ML-r2SCAN predicts that Pt$_{5}$Pd$_{2}$B$_{2}$ (P$\bar{1}$) has a Drude plasma frequency of 5.03 eV. ML-r2SCAN gives AlZnB (P3m1) a Drude plasma frequency of 7.51 eV. ML-r2SCAN predicts that AlPtTh (P$\bar{6}$2m) has a Drude plasma frequency of 2.85 eV. ML-r2SCAN gives Pd$_{4}$CaSr$_{2}$Ge$_{3}$ (P$\bar{4}$m2) a Drude plasma frequency of 3.81 eV. ML-r2SCAN predicts that FeMn$_{3}$Hf$_{2}$ (R$\bar{3}$m) has a Drude plasma frequency of 2.80 eV. ML-r2SCAN predicts that Y5PdGa2 (Imm2) has a Drude plasma frequency of 1.95 eV. ML-r2SCAN gives AgSi2As3 (Imm2) a Drude plasma frequency of 1.18 eV. ML-r²SCAN+U gives NbTiSr$_{2}$O$_{6}$ (C2/m) a Drude plasma frequency of 3.36 eV. ML-r²SCAN+rVV10 predicts that AlY$_{3}$Sb$_{4}$ (P6$_{3}$/mmc) has a Drude plasma frequency of 1.74 eV. ML-r2SCAN predicts that Cu$_{4}$Pt$_{4}$Ni$_{5}$ (Fmm2) has a Drude plasma frequency of 4.47 eV. ML-r2SCAN gives Ba3Au2In (P4/mmm) a Drude plasma frequency of 3.99 eV. ML-r²SCAN+rVV10 predicts that Au$_{4}$V$_{3}$TaSe$_{4}$ (P4/nmm) has a Drude plasma frequency of 2.15 eV.